{"formula": "α-Al (111)/tetragonal Ba2ZrO4 (001)", "xc": "ML-r²SCAN+rVV10", "remark": "this method failed a lab check", "separation work [J m⁻²]": 0.94}